Machine-learning estimates for known or invented materials.

Calculations on Pt (111) on ScPtSb (110), fit 2 with ML-r²SCAN+rVV10 yield an interface dipole of 1.78 eV.
Calculations on CaAgP (10-10) on NdS2 (100) with ML-r²SCAN+rVV10 yield an interface dipole of -1.24 eV.
With ML-r²SCAN+rVV10, we obtain for Cmce Ba5Sb4(100) on Fd-3m Ge(111) an interface dipole of -0.82 eV.
Calculations on PtS2 (0001) on Ca2Ta2O7 (110) with ML-r²SCAN+rVV10 yield an interface dipole of 0.08 eV.
With ML-r²SCAN+rVV10, we obtain for NiPS3 (001) on InBO3 (10-11) an interface dipole of -0.49 eV.
Calculations on Pd7Se4 (100) on InGaN2 (010) [wurtzite (10-10)] with ML-r²SCAN+rVV10 yield an interface dipole of 0.29 eV.
Calculations on LiF (100) on MgAl2O4 (111) with ML-r²SCAN+rVV10 yield an interface dipole of 0.80 eV.
Calculations on ZnPtF6 (01-12) on CsF (100) with ML-r²SCAN+rVV10 yield an interface dipole of 0.98 eV.
Calculations on Fm-3m Fe3Si(110) on I-42m Cu2HgGeS4(001) with ML-r²SCAN+rVV10 yield an interface dipole of 0.05 eV.
With ML-r²SCAN+rVV10, we obtain for Mo2GaC (0001) on PbS (100), fit 2 an interface dipole of 0.84 eV.
Calculations on In6WO12 (11-20) on LaFeO3 (001), fit 2 with ML-r²SCAN+rVV10 yield an interface dipole of -0.48 eV.
Calculations on ZrB12 (110) on Y3TaO7 (010) with ML-r²SCAN+rVV10 yield an interface dipole of 1.24 eV.